Calculated results with some random noise added

4H-SiC, P in place of one Si atom next to the Si vacancy; approximate HSE06 (remark: P_Si–v_Si can rearrange into a lower defect; v_Si(-4) may not be converged; v_Si can rearrange into a lower defect); binding energy for P_Si(+1) + v_Si(-4) → P_Si–v_Si(-3): 1.9 eV
θ-Al2O3, Hf_Al-N_O complex; approximate HSE06; binding energy at E_F = the conduction band's bottom: -0.12 eV
wurtzite AlN, Hf atom at an interstitial site in the +4 charge state; approximate HSE06 (remark: In r2SCAN a form with the displaced host atom further from the guest, or the host further rearranged, lies up to 0.6 eV below the lowest compact form); migration barrier (within the (0 0 1) plane): 1.52 eV
bulk 2H-MoS2, complex of a N atom occupying a S site and Re substituting for Mo; approximate HSE06 (remark: the donor level of Re_Mo is probably too deep); neutral-state association energy: 1.09 eV
polar orthorhombic HfO2, Al_Hf-Ti_Hf complex; approximate HSE06 (remark: the host may rearrange around Al_Hf–Ti_Hf(+1)); fixed-charge binding energy (q = +1): 0.41 eV
GaAs (space group F-43m), Sn substituting Ga and migrating via a Ga vacancy in charge state -2, zinc-blende; approximate HSE06; migration barrier (in all three dimensions): 2.62 eV
monoclinic ZrO2, La_Zr-La_Zr complex; approximate HSE06 (remark: the host may rearrange around La_Zr–La_Zr(0)); transition level below conduction band (0/-2): 3.78 eV
wurtzite GaN, Ca on Ga's site next to Cd on Ga's site; approximate HSE06; +1/0 charge-state transition energy above the VBM: 0.62 eV
Hf0.5Zr0.5O2 in hafnia's polar orthorhombic form, with Hf and Zr in alternate (001) planes, Si at a site normally held by Hf next to one C atom in place of a host O atom; approximate HSE06; complex binding energy, C_O(+1) + Si_Hf(0) → C_O–Si_Hf(+1): 2.1 eV
diamond cubic Si (space group Fd-3m), Ga on Si's site next to interstitial Fe; approximate HSE06; CBM-referenced depth of ε(+1/0): 0.93 eV